- tetragonal Y2SO2 (I4/mmm): ML-r2SCAN meta-GGA modulus of elasticity in shear 41.1 GPa
- HfSi4Ni9Pd3 (Cmme): ML-r2SCAN meta-GGA modulus of elasticity in shear 79 GPa